Machine-learning estimates, not calculations

Crystal & Symmetry & Case & Method & Remark & Result \\
\hline
GaN & P63mc & Re_Ga with a neighbouring V_Ga with charge +1, wurtzite & ML-estimated r2SCAN & - & migration barrier 2.82 eV \\
monoclinic HfO2 & - & Fe atom at an interstitial site in the +2 charge state & ML-predicted r2SCAN & - & migration barrier 3.24 eV \\
rhombohedral LaAlO3 & - & As substituting for O in the first coordination shell of a vacancy left by a missing O atom & surrogate HSE06 & shallow levels aren't counted & ε(+2/+1) − E_V 2.14 eV \\
wurtzite ZnO & - & substitutional Na on the Zn site paired with Na at a site normally held by Zn at nearest-neighbour distance & surrogate HSE06 & shallow levels aren't counted & (-1/-2) level measured from the valence band maximum 0.49 eV \\
Si & - & interstitially diffusing Ta in charge state -1, diamond-cubic & ML-estimated r2SCAN & - & energy barrier for diffusion (excluding formation) 2.16 eV \\
4H-SiC & - & first-neighbour pair formed by one F atom in an interstitial position and a single Be interstitial & ML-estimated HSE06 & shallow levels aren't counted & +1/-1 thermodynamic level (from VBM) 2.63 eV \\
HfZrO4 & Pc & C substituting for O in the first coordination shell of Sr occupying one Zr site, an ordered alloy & ML-predicted HSE06 & shallow levels aren't counted & transition level above valence band (-1/-2) 3.49 eV \\
α-Al2O3 & - & nearest-neighbor pair of a nickel atom at an interstitial site and gallium on the aluminum site & ML-HSE06 & - & association energy for Ga_Al(-2) + Ni_i(0) → Ga_Al–Ni_i(-2) 1.02 eV \\